Values estimated by a neural network for possibly hypothetical materials (not first-principles results).

formula & symmetry & system & functional & remark & result \\
\hline
rubidium chromate & Pnma, No. 62 & Rb on the Cr site & ML-HSE & further charges may be stable & E(0/1+) - E_VBM 2.35 eV \\
CdAlPSe & R3m, No. 160 & Se vacancy & ML-r²SCAN with HSE06 band edges & further charges may be stable & E(1−/0) - E_VBM 2.10 eV \\
amorphous Ge–Te–Se (16 at.% Ge, 48 at.% Te and 36 at.% Se) & - & - & ML-r²SCAN & a learned potential made the glass & static dielectric constant 18.1 \\
C13H10FNbO2 & P-1, No. 2 & - & ML-r²SCAN+rVV10 & - & formation enthalpy -0.31 eV per atom \\